Machine-learning estimates, not calculations

{"formula": "titanium(0001) [P63/mmc]/Nb3Te4(10-10) [P63/m] interface", "xc": "ML-predicted r2SCAN+rVV10", "work of separation [J/m²]": 2.5}
{"formula": "zinc silicon arsenide (110) [I-42d]/lanthanum aluminate (10-14) [R-3c] interface", "xc": "ML-predicted r2SCAN+rVV10", "work of separation [J/m²]": 1.78}